These notes report only estimates from a machine-learned model of what the named methods would give, not calculations or measurements. Some random noise has been added.

Evaluating the binding energy for neutral defects (positive = bound) for interstitial C next to interstitial Mn in diamond-cubic Ge (Fd-3m) with ML-predicted HSE06 gives 2.3 eV.
Evaluating the overall binding energy for a monovacancy with one Te and three In substituted in its first shell in diamond-cubic germanium (Fd-3m, cubic) (remark: all defects neutral) with ML-predicted HSE06 gives 5.2 eV.
The ML-predicted r2SCAN prediction for the segregation energy of an extra Li atom between lattice sites at the interface of YSi (CrB type) on SiGe(110) (remark: an idealized interface) is -0.3 eV.
The ML-predicted HSE06 functional places the E_bind for neutral defects (> 0 is attractive) for the Mn_i–O_i center in monoclinic ZrHfO4 (Pc, compositionally ordered alloy) at 3.81 eV.
Turning to the nearest-neighbour pair of the N_Mo substitutional defect and a single Cu adatom in 1L MoTe2, the ML-predicted HSE06 pairing energy (isolated neutral defects minus neutral pair, positive if bound) amounts to 2.8 eV.
Going by ML-predicted r2SCAN, the interfacial dopant segregation energy for an interface between YRh and Si(111) containing interstitial Nb (remark: an idealized interface) should be -2.6 eV.
Estimated binding energy (positive if they attract) (between neutral defects) for palladium substituting for germanium neighboring arsenic substituting for silicon in zinc blende SiGe (ordered alloy) (ML-predicted HSE06): 1.6 eV.
With exchange and correlation described by ML-predicted r2SCAN, the best-site segregation energy (interface minus semiconductor interior) for the Au interstitial at the plane of contact between VN (rock salt) and Si(110) (remark: an idealized interface) is -1.6 eV.
Q: What is the ML-predicted r2SCAN relaxed adhesion energy (work per area to split the interface, minimized over which surface keeps the impurity) for the Al(111)/MoO2(010) (tugarinovite structure) interface with O at a dose of 1.4e15 cm^-2 (remark: not checked against measurements)? A: 2.0 J m-2.
